Neither calculated nor measured, every value below is a machine-learned model's estimate of what the named method would find. Some random noise has been added.

Q: What is the ML-estimated HSE06 complex binding energy (sum of the two neutral formation energies minus that of the neutral pair) for the nearest-neighbour pair of La on the Si sublattice and Sr substituting for Si in silicon? A: about 2.01 eV.
In the ML-estimated HSE06 description of the Br-on-Ge substitution next to interstitial vanadium in germanium, the neutral binding energy (referenced to the two isolated neutral defects, positive if pairing is favoured) is 2.0 eV.
ML-estimated r2SCAN predicts the segregation energy (energy change on moving the dopant from inside the semiconductor to its most stable interface site) for substitutional Ga on the Ge site at the interface of Pt on Ge(110) (remark: an idealized interface) to be -1.13 eV.
The ML-estimated r2SCAN result for the segregation energy (dopant energy at the best interface site minus that inside the semiconductor) of HfH2 on Si(111) with a single vanadium interstitial at the interface (remark: an idealized interface) is -2.48 eV.
ML-estimated r2SCAN puts the relaxed film-substrate work of separation for In(101) on FeB-type TiSi(210) with Cr at 4.1 atoms per nm² where the two meet (remark: not checked against measurements) at about 1.9 J/m².
Question: For one Ru atom in place of a host Ge atom with Sn occupying one Si site as its nearest neighbour in SiGe, ordered as zinc blende (the real alloy is random), what is the binding energy (cost of moving the two defects far apart, all species neutral) in ML-estimated HSE06? Answer: -0.1 eV.
The ML-estimated r2SCAN+rVV10 result for the film-substrate work of separation (including relaxation, with the impurity remaining on the surface where it is more stable) of AgMg(110) bonded to ScB2(10-11) (aluminium diboride structure) with an amount of Cr equivalent to 0.33 ML in between (remark: this method has passed no lab check, and failed one on pairs that react) is about 2.2 J/m2.
The ML-estimated r2SCAN+rVV10 functional places the separation energy per unit area (after relaxation, impurity kept on the side that minimizes the energy) for Pt(001) bonded to rutile-type IrO2(110) with B at an areal density of 9.0 nm^-2 in between (remark: this method has passed no lab check, and failed one on pairs that react) at 3.38 J/m2.
ML-estimated HSE06 incremental binding energy (separate cluster and interstitial minus the combined complex, all neutral) for one Pd atom in an interstitial position trapped by the vacancy-dopant cluster SiV in germanium: 4.2 eV.
Here the work of separation for K(110) on rock salt-type TaN(110) with C at a dose of 1.2e15 cm^-2 trapped beneath the film (remark: not checked against measurements) is given by ML-estimated r2SCAN as 1.4 J/m².
In ML-estimated r2SCAN, the dopant segregation energy (best interface site relative to the semiconductor interior, negative if the interface is preferred) associated with N on the Si sublattice at the buried interface of amorphous Y0.6B0.4O1.5-covered Si(001) (remark: an idealized interface; a learned potential made the glass) is about -0.86 eV.
For a complex of Ta at an interstitial site and Fe substituting for Si at nearest-neighbour separation in Si (Fd-3m) (remark: all defects neutral), we find the ML-estimated HSE06 defect-defect binding energy to be about 2.6 eV.
In the case of the Re/Si(111) heterointerface hosting the F interstitial (remark: an idealized interface), the segregation energy (energy change on moving the dopant from inside the semiconductor to its most stable interface site) from ML-estimated r2SCAN is -1.09 eV.
As for an interface holding 7.3e14 atoms/cm² of S between Fe(110) and Pd-ended PdCoO2(0001) (delafossite structure) (remark: not checked against measurements), the relaxed work of separation (cost per unit area of detaching the film, with the impurity on the more favourable face) with ML-estimated r2SCAN comes out at 2.4 J/m2.
